Neural-network predictions for real and hypothetical materials (not simulated directly).

We ran ML-HSE06+D3 on Cd7Ga8SnSe12S8 in P3m1 and found that its estimated band-gap energy is 0.56 eV.

We ran ML-HSE06 on Ga2Si3Sn2Pd13Rh2 in P-3m1 and found that its estimated band-gap energy is 0.00 eV.

When Pt5Sb4 in P2_1/c is calculated with ML-HSE06, the estimated band-gap energy is 0.00 eV.

When Al3GaBi2O9 in R3 is calculated with ML-HSE06, the estimated band-gap energy is 4.44 eV.

We ran ML-HSE06+D3 on LaBiSnS5 in Pbam and found that its estimated band-gap energy is 0.85 eV.

When (NH4)2In2B2Se4O16(OH)2 in P-1 is calculated with ML-HSE06, the estimated band-gap energy is 5.77 eV.

We ran ML-HSE06 on YBi(BO3)2 in R-3 and found that its estimated band-gap energy is 5.19 eV.

When GaSn2Sb in P-1 is calculated with ML-HSE06, the estimated band-gap energy is 0.00 eV.

We ran ML-HSE06 on FeIn2Sc4 in P2_1/m and found that its estimated band-gap energy is 0.00 eV.

We ran ML-HSE06 on Cs2K3NaB6Cl24 in R-3 and found that its estimated band-gap energy is 6.90 eV.

We ran ML-G0W0 with spin-orbit coupling on CdTiN2 in P3m1 and found that its estimated band-gap energy is 1.51 eV.

When Ag8K8Pb15AuCl48 in P1 is calculated with ML-HSE06, the estimated band-gap energy is 1.22 eV.